Machine-learning estimates, not calculations

## HfO2 (space group Pca21, orthorhombic), nearest-neighbor Lu_Hf–Lu_Hf pair
ML-estimated HSE06 results
binding energy (positive if they attract) (Lu_Hf(-1) + Lu_Hf(-1) → Lu_Hf–Lu_Hf(-2)): -0.15 eV